These calculated values have been blurred a little, so none is exact

approximate DFT-HSE06 run on 4H-SiC (space group P63mc), O on C's site next to Sc on Si's site finished: complex binding energy (isolated defects minus complex) for neutral defects = 4.21 eV
approximate DFT-HSE06 run on hafnium(IV) oxide (space group Pca2_1, no. 29), interstitial Pd diffusion, polar orthorhombic, q=+2 finished: ΔE_m ([0 0 1] direction) = 2.44 eV
approximate DFT-HSE06 run on wurtzite gallium mononitride (space group P6_3mc, no. 186), N vacancy (remark: at or just beyond a band edge in HSE06) finished: charge-state transition level (0/-) under the CBM = -0.57 eV